Surrogate-model predictions

At the surrogate HSE06 level, interstitial Pd diffusion in tungsten disulfide [P6_3/mmc, hexagonal] (bulk 2H, charge state 0) shows a migration barrier of 0.93 eV.
At the estimated HSE06 level, As on O's site next to interstitial O in α-Al2O3 [R-3c] shows an association energy (Fermi energy at the conduction band edge, positive if bound) of -0.08 eV.
According to estimated HSE06, a Si_Al-Mn_Al pair in 2H-aluminum nitride (remark: shallow levels aren't counted) has a (2+/3+) thermodynamic transition level above the valence band edge of 0.03 eV.
According to ML-estimated HSE06, a Mg_Ca-Mg_Ca pair in calcium fluoride [Fm-3m, cubic] (remark: shallow levels aren't counted) has a (-/0) thermodynamic transition level above the valence band edge of 9.15 eV.
According to ML-estimated HSE06, a B_La-B_La pair in rhombohedral lanthanum aluminate has an association energy (B_La[2-] + B_La[2-] -> (B_La–B_La)[4-], positive if bound) of 1.58 eV.
According to surrogate r²SCAN, interstitial W diffusion in carbon [Fd-3m, cubic] (diamond-cubic, charge state +2) has a migration barrier of 3.76 eV.
At the estimated HSE06 level, a V_P-B_In pair in zincblende indium phosphide shows an association energy (Fermi energy at mid-gap, positive if bound) of 0.3 eV.
At the ML-estimated HSE06 level, a W_Hf-Si_Hf pair in polar orthorhombic hafnium oxide [Pca2_1, orthorhombic] (remark: shallow levels aren't counted) shows a (4-/3-) thermodynamic transition level above the valence band edge of 5.34 eV.